About these data: all values are estimated by a machine-learned model of the named method and are neither calculated nor measured. Some random noise has been added.

With estimated r2SCAN, the interface segregation energy for one Ti atom in an interstitial position placed at the Co-on-Si(001) interface (remark: an idealized interface) is -1.5 eV.
Estimated r2SCAN | Ca5Ge3 (relaxed from COD 1525750) on Si(001) with a substitutional Te atom at the interface (remark: an idealized interface) | best-site segregation energy | -2.3 eV
Estimated r2SCAN | Sn substituting for Si at the interface of NbSi2 on SiGe(001) (remark: an idealized interface) | segregation energy (negative when the best interface site is more stable than a site inside the semiconductor) | about 0.07 eV
Density functional theory with estimated r2SCAN puts the segregation energy per atom (most stable interface position minus a position inside the semiconductor) for As substituting for Ge located at the Ge(001)/La boundary (remark: an idealized interface) at -2.9 eV.
